# Surrogate-model predictions for known or invented materials

Li3LaS3 (R-3) by ML-hybrid DFT (HSE06) -> estimated band gap 3.91 eV
Ba3Si2As4 (C2/c) by ML-hybrid DFT (HSE06) -> estimated band gap 1.30 eV